A fitted model's guesses for materials that may not exist

crystal & symmetry & functional & remark & highest optical phonon frequency at Γ [1/cm] \\
\hline
BaSr$_{2}$V$_{2}$O$_{8}$ & R-3m & ML-r²SCAN+rVV10 & without LO-TO splitting & 893 \\